Machine-learning estimates, not calculations

Compound, Space group, System, Method, Remark, Result
monoclinic hafnia, -, I–Lu complex (I_O–Lu_Hf), ML-estimated HSE06 hybrid DFT, -, binding energy for I_O (q = +1) + Lu_Hf (q = -1) ⇌ (I_O–Lu_Hf) (q = 0) (positive if bound) 0.57 eV
α-aluminum oxide, -, vacancy–Co complex (V_O–Co_i), ML-HSE06 hybrid DFT, -, binding energy for V_O (q = 0) + Co_i (q = +1) ⇌ (V_O–Co_i) (q = +1) (positive if bound) 1.34 eV
tetragonal zirconium dioxide, P4_2/nmc, "interstitial Ar (Ar_i) diffusion, q = 0", ML-predicted HSE06 hybrid DFT, -, migration barrier 1.28 eV
4H-silicon carbide, -, Li–H complex (Li_Si–H_i), ML-HSE06 hybrid DFT, shallow levels aren't counted, trap level E_t − E_v (0/+1) 0.04 eV